Predictions of a model fitted to DFT for real and hypothetical materials:

## CaLaNi2Ga4 [Amm2]
ML-r²SCAN results
minimum principal-axis bare plasma energy ħω_p,min: 3.50 eV

## hexagonal Co7Ni [P-6m2]
ML-r²SCAN results
minimum principal-axis bare plasma energy ħω_p,min: 6.49 eV

## rhombohedral CaHfAg4Cu2 [R-3m]
ML-r²SCAN results
minimum principal-axis bare plasma energy ħω_p,min: 3.57 eV

## orthorhombic YRh5As2 [Immm]
ML-r²SCAN results
minimum principal-axis bare plasma energy ħω_p,min: 3.15 eV